According to ML-HSE06 with spin–orbit coupling, InAlP (12.5% In)/In0.125Al0.25Ga0.625As, strained to GaAs (001) (remark: this method failed a lab check) has a conduction band offset (In0.125Al0.25Ga0.625As relative to In0.125Al0.875P) of 0.3 eV.

At the ML-r2SCAN+rVV10 with HSE06 band edges level, a film of Fm-3m NaF (100) on Fm-3m SrTe (100) shows a valence band offset (NaF relative to SrTe) of -5.3 eV.

At the ML model of a dielectric-dependent hybrid with spin–orbit coupling level, YScO3/Ba0.5Sr0.5HfO3, strained to PbSnO3 (001) (remark: this method failed a lab check) shows a conduction band offset (Ba0.5Sr0.5HfO3 relative to YScO3) of -0.9 eV.

At the ML-r2SCAN meta-GGA level, Ti8ON4 (P-4m2) (remark: without LO-TO splitting) shows a top zone-centre optical mode of 638 cm^-1.

At the ML-r2SCAN+rVV10 level, monoclinic Bi2Y4PSe (P2/m, no. 10) shows a G-modulus of 47 GPa.

At the ML-r2SCAN+rVV10 level, amorphous hafnium phosphorus oxynitride (P/(Hf+P) = 0.41, N/(N+O) = 0.8) (remark: a learned potential made the glass) shows a Young modulus of 159 GPa.

At the ML-r2SCAN meta-GGA level, monoclinic Pt9Ag4Cu27Al12Ca4 (C2/m, no. 12) shows an E_form of -0.4 eV per atom.

According to ML-HSE06 hybrid DFT, a-S0.55Sb0.23Te0.13Ge0.09 (remark: a learned potential made the glass) has an estimated bandgap energy with band tails omitted of 2.2 eV.